Surrogate-model predictions

- In (110) deposited on BeSe (100): surrogate r2SCAN+rVV10 (remark: this method failed a lab check: work of separation) work of separation 0.55 J/m²
- MgGeN₂ (010) deposited on Cu₃NbS₄ (110): surrogate r2SCAN+rVV10 work of separation 0.93 J/m²
- CdBr₂ (0001) [4H polytype] deposited on SrY₂O₄ (100): surrogate r2SCAN+rVV10 work of separation 0.31 J/m²
- Au (111) deposited on ZnGeP₂ (110): surrogate r2SCAN+rVV10 (remark: this method failed a lab check: work of separation) work of separation 1.61 J/m²
- Al₃Sc (111) deposited on Ta-terminated ε-TaN-structured TaN (0001): surrogate r2SCAN+rVV10 (remark: this method has passed no lab check, and failed one on pairs that react) work of separation 4.44 J/m²
- Fm-3m Mg2Sn(110) on P-4m2 HgCdTe2(112) [zincblende (110)]: surrogate r2SCAN+rVV10 work of separation 1.15 J/m²
- C2/m Al2O3(100) on R-3m SrCN2(01-12): surrogate r2SCAN+rVV10 work of separation 0.97 J/m²
- Ga (010) deposited on TaN-terminated ε-TaN-structured TaN (112̄1): surrogate r2SCAN+rVV10 (remark: this method has passed no lab check, and failed one on pairs that react) work of separation 2.3 J/m²
- cubic CdS (111)A deposited on Ba₂NF (011̄2): surrogate r2SCAN+rVV10 work of separation 1.23 J/m²
- Ni₂Si (001) deposited on Sr₂SnS₄ (010): surrogate r2SCAN+rVV10 (remark: this method failed a lab check: work of separation) work of separation 1.04 J/m²
- MgAu (111) deposited on Ag₃Sn (100): surrogate r2SCAN+rVV10 work of separation 1.72 J/m²
- t-HfO₂ (001) deposited on Sb₂TeSe₂ (0001): surrogate r2SCAN+rVV10 work of separation 0.3 J/m²
- NbRu (101) deposited on MgH₂ (101): surrogate r2SCAN+rVV10 (remark: this method failed a lab check: work of separation) work of separation 2.51 J/m²
- CoSi (111) deposited on NbTe₂ (201̄): surrogate r2SCAN+rVV10 work of separation 2 J/m²
- P213 RhSi(110) on I4/mcm Zr2Ni(110): surrogate r2SCAN+rVV10 work of separation 4.16 J/m²
- Au (111) deposited on Nb₆C₅ (110): surrogate r2SCAN+rVV10 work of separation 2.75 J/m²
- YB₆ (110) deposited on Ba₂NF (101̄4): surrogate r2SCAN+rVV10 (remark: this method failed a lab check: work of separation) work of separation 2.5 J/m²
- TmTl (111) deposited on CoSi₂ (110): surrogate r2SCAN+rVV10 work of separation 2.7 J/m²
- ZrN (100) deposited on Mn₂Au (001): surrogate r2SCAN+rVV10 work of separation 3.46 J/m²
- ferroelectric orthorhombic HfO₂ (110) deposited on AlAsO₄ (011̄2): surrogate r2SCAN+rVV10 work of separation 1.74 J/m²
- HfIr₃ (111) deposited on Cs₂GeF₆ (111): surrogate r2SCAN+rVV10 (remark: this method failed a lab check: work of separation) work of separation 0.53 J/m²
- Na (100) deposited on hexagonal CdSe (101̄0): surrogate r2SCAN+rVV10 (remark: this method failed a lab check: work of separation) work of separation 0.93 J/m²
- BaAg₂ (011) deposited on Mo₃B₂ (100): surrogate r2SCAN+rVV10 work of separation 2.13 J/m²
- Ti (0001) deposited on Nb₂C (0001): surrogate r2SCAN+rVV10 (remark: this method has passed no lab check, and failed one on pairs that react) work of separation 4.8 J/m²